Machine-learning estimates, not calculations

[ML-estimated HSE06] silicon, P on Si's site next to interstitial Cr (remark: shallow levels aren't counted): transition level above valence band (+1/0) = 1.11 eV
[estimated r2SCAN] β-Si3N4, Re in interstitial configuration in the +3 charge state: diffusion barrier = 0.85 eV
[ML-predicted HSE06] zinc-blende ZnS, F at a site normally held by S next to the Sn_Zn substitutional defect: binding energy for E_F pinned at the valence band's top = -0.73 eV
[estimated HSE06] monoclinic Ga2O3, Li_Ga-W_Ga pair (remark: shallow levels aren't counted): transition level above valence band (+1/0) = 2.67 eV
[ML-HSE06] rhombohedral LaAlO3 in R-3c, C at an O site next to an extra, interstitial Na atom (remark: shallow levels aren't counted): +5/+3 level below the conduction band minimum = 2.98 eV
[ML-HSE06] 4H-SiC, Si-site I with an adjacent Si vacancy in charge state 0: migration barrier = 5.5 eV
[ML-HSE06] α-Al2O3, Si on Al's site next to interstitial Cu (remark: shallow levels aren't counted): transition level for +2/0 relative to the VBM = 5.88 eV
[surrogate HSE06] monoclinic ZrO2, N interstitial beside Ba on the Zr site (remark: shallow levels aren't counted): CBM-referenced depth of ε(-3/-4) = 1.03 eV
[ML-HSE06] polar orthorhombic HfO2, tantalum in place of one hafnium atom next to interstitial beryllium (remark: shallow levels aren't counted): transition level above valence band (-5/-7) = 6.01 eV
[estimated HSE06] h-BN, interstitial C next to interstitial F: defect-pair binding energy for C_i(+1) + F_i(-1) → C_i–F_i(0) = 2.7 eV
[surrogate HSE06] wurtzite AlN in P63mc, complex of a rhenium atom occupying an aluminum site and an O_i interstitial: complex binding energy, Re_Al(0) + O_i(-2) → Re_Al–O_i(-2) = 0.82 eV
[surrogate HSE06] germanium, Ag at a site normally held by Ge and C at a site normally held by Ge side by side: binding energy (positive if they attract) (between neutral defects) = 0.6 eV
[ML-predicted HSE06] rock-salt MgO, nearest-neighbour pair of the K_Mg substitutional defect and an interstitial Be atom: stabilization energy of the pair in K_Mg(-1) + Be_i(0) → K_Mg–Be_i(-1) = 0.32 eV
[ML-HSE06] zinc-blende SiGe, substitutional Ag on the Ge sublattice paired with an As_Si substitution, an ordered alloy: binding energy (positive if they attract) (Fermi level at mid-gap) = 0.93 eV
[ML-estimated HSE06] bixbyite In2O3 in Ia-3, Cl on O's site next to Re on In's site: binding energy in the neutral charge state = -0.35 eV
[estimated HSE06] HfZrO4 in Pc, F replacing an O atom beside Ca in place of one Zr atom, an ordered alloy: binding energy (positive if they attract) (Ca_Zr(-2) + F_O(+1) → Ca_Zr–F_O(-1)) = 0.75 eV
[surrogate HSE06] rutile SnO2, Al_Sn-Hf_Sn pair: binding energy (positive if they attract) (Al_Sn(0) + Hf_Sn(0) → Al_Sn–Hf_Sn(0)) = 0.19 eV
[ML-predicted HSE06] zircon-type ZrSiO4, Be on Zr's site next to Hf on Si's site: reaction energy gain for Be_Zr(-1) + Hf_Si(0) → Be_Zr–Hf_Si(-1) = 0.82 eV
[ML-predicted HSE06] hexagonal La2O3 in P-3m1, extra N atom between lattice sites next to a single C interstitial (remark: shallow levels aren't counted): ε(+3/+1) referenced to the valence band edge = 2.89 eV
[surrogate HSE06] wurtzite BeO, As on Be's site next to Na on Be's site: binding energy (positive if they attract) (Fermi level at the conduction band's bottom) = -1.31 eV
[surrogate HSE06] zinc-blende InP, Cl interstitial immediately neighbouring substitutional Cl on the P site: binding energy associated with Cl_P(+2) + Cl_i(+1) → Cl_P–Cl_i(+3) = -0.2 eV
[ML-predicted HSE06] AlAs in F-43m, Zr in interstitial configuration in the +1 charge state, zinc-blende: migration barrier = 2.18 eV
[ML-predicted HSE06] zinc-blende GaAs in F-43m, nearest-neighbour configuration of Mg on the Ga sublattice and a single Ni atom replacing Ga (remark: shallow levels aren't counted): thermodynamic 0/-1 level above the valence band = 0.1 eV
[ML-estimated HSE06] CdTe in F-43m, diffusing Co interstitials with charge +3, zinc-blende: migration barrier = 0.85 eV
[estimated HSE06] wurtzite GaN, Cr at an interstitial site and the Li interstitial side by side: binding energy in the neutral charge state = 0.43 eV
[surrogate HSE06] wurtzite ZnO, K_Zn substitutional defect directly beside Mn occupying one Zn site: binding energy evaluated at the conduction band's bottom = 0.12 eV
[surrogate r2SCAN] NiSi in Pnma, Sb hopping via vacancies, orthorhombic, on Si's site, paired with a vacancy of Si: activation energy for migration = 1.87 eV
[ML-HSE06] diamond, single Mg atom replacing C as a nearest neighbour of a single Na interstitial: neutral-state association energy = 5.96 eV
[estimated HSE06] alpha-quartz SiO2, F on O's site next to interstitial Li: binding energy (positive if they attract) (between neutral defects) = 4.28 eV
[surrogate HSE06] zinc-blende ZnSe in F-43m, single Cl atom replacing Se and Ti on the Zn sublattice side by side (remark: shallow levels aren't counted): +3/+2 charge-state transition energy above the VBM = 0.35 eV
[surrogate HSE06] cuprite (Cu2O), nearest-neighbor pair of an extra, interstitial Fe atom and In at a Cu site (remark: shallow levels aren't counted): E(+1/0) − E_VBM = 1.64 eV
[estimated HSE06] rutile (TiO2), nearest-neighbour pair of one Ta atom in place of a host Ti atom and the Mn_i defect (remark: shallow levels aren't counted): ε(+2/+1) above the valence band maximum = 2.79 eV